Machine-learning estimates, not calculations

ML-predicted DFT-HSE06 predicts that a Li_{Hf}-N_{i} pair in HfO2 (hafnium oxide) (space group #29) has a binding energy (positive if they attract) (Li_Hf(-3) + N_i(+2) → Li_Hf–N_i(-1)) of 2.64 eV.
ML-DFT-HSE06 predicts that interstitial Cl next to interstitial O in wurtzite BeO (space group P63mc) has a binding energy (positive if they attract) (Cl_i(+1) + O_i(-2) → Cl_i–O_i(-1)) of 3.45 eV.
ML-predicted DFT-HSE06 gives Fe on Al's site next to O on N's site in wurtzite AlN (space group P63mc) (remark: shallow levels aren't counted) a transition level above valence band (0/-2) of 5.42 eV.
ML-DFT-r2SCAN predicts that V_{Si}-mediated La_{Si} diffusion in 4H-silicon carbide (+3 charge state) has a migration barrier of 5.27 eV.
ML-DFT-HSE06 gives a Fe_{Y}-Zn_{Y} pair in cubic yttrium oxide (remark: shallow levels aren't counted) a transition level above valence band (-3/-4) of 5.6 eV.
ML-predicted DFT-HSE06 predicts that an Y_{Ga}-V_{Ga} pair in GaN (gallium nitride) has a binding energy (positive if they attract) (Y_Ga(0) + v_Ga(+1) → Y_Ga–v_Ga(+1)) of 0.46 eV.
ML-estimated DFT-HSE06 gives Ti on Sn's site next to interstitial Fe in rutile SnO2 (space group P42/mnm) a binding energy (positive if they attract) (Ti_Sn(0) + Fe_i(0) → Ti_Sn–Fe_i(0)) of 0.27 eV.
estimated DFT-HSE06 gives a Hf_{W}-V_{S} pair in 2H-tungsten disulfide (space group #194) a binding energy (positive if they attract) (Hf_W(-2) + v_S(0) → Hf_W–v_S(-2)) of 0.3 eV.
ML-DFT-HSE06 gives Al on Ge's site next to interstitial Be in α-quartz GeO2 (space group P3121) a binding energy (positive if they attract) (Fermi level at mid-gap) of 2.19 eV.
estimated DFT-HSE06 predicts that an In_{Ga}-Re_{Ga} pair in GaAs (gallium arsenide) (remark: shallow levels aren't counted) has a transition level above valence band (0/-1) of 1.28 eV.
ML-DFT-HSE06 predicts that a Fe_{Al}-Zr_{Al} pair in θ-alumina (space group #12) has a binding energy (positive if they attract) (Fermi level at the valence band's top) of -0.56 eV.
ML-estimated DFT-HSE06 gives interstitial Cl next to interstitial Cu in β-Ga2O3 (space group C2/m) a binding energy (positive if they attract) (Fermi level at the host's own trapped hole's level) of -0.45 eV.